Au3Mn [I4/mmm] by ML-DFT-r2SCAN -> Pugh's ductility index (B/G) 4.40
La4CoSc [C2/c] by ML-DFT-r2SCAN -> Pugh's ductility index (B/G) 2.02
NbCuGe2 [P4/nmm] by ML-DFT-r2SCAN -> Pugh's ductility index (B/G) 1.74
AgGaO(SeO4) [C2/c] by ML-DFT-r2SCAN -> Pugh's ductility index (B/G) 2.97
As4AuCo2 [Fd-3m] by ML-DFT-r2SCAN -> Pugh's ductility index (B/G) 3.74
Mg5PdSi6 [Immm] by ML-DFT-r2SCAN -> Pugh's ductility index (B/G) 2.26
C3HfZr2 [P-3m1] by ML-DFT-r2SCAN -> Pugh's ductility index (B/G) 1.31
GdNiZn [P-62m] by ML-DFT-r2SCAN -> Pugh's ductility index (B/G) 2.77
Au2MnTa [P4mm] by ML-DFT-r2SCAN -> Pugh's ductility index (B/G) 3.52
AlCoNd [P4/nmm] by ML-DFT-r2SCAN -> Pugh's ductility index (B/G) 1.78
BaGa2GeHf [P4/mmm] by ML-DFT-r2SCAN -> Pugh's ductility index (B/G) 1.73
Y2Nb12Al5 [R-3m] by ML-DFT-r2SCAN -> Pugh's ductility index (B/G) 3.00
FeO24Zr11 [Pmm2] by ML-r2SCAN+U -> Pugh's ductility index (B/G) 3.32
AsLaTe [P4/nmm] by ML-DFT-r2SCAN -> Pugh's ductility index (B/G) 1.77
Ba2InGaSe5 [Cmc21] by ML-r2SCAN+rVV10 -> Pugh's ductility index (B/G) 2.19
RbLiAlF5 [C2/c] by ML-DFT-r2SCAN -> Pugh's ductility index (B/G) 1.88